Output of a DFT surrogate:

Sn/AlAs(110) Schottky contact | ML-r2SCAN | interfacial energy per unit area (γ_int): 0.64 J/m2
CoO (010) (space group #31), from the bulk band edges | ML-HSE06 | E_vac − E_VBM: 6.05 eV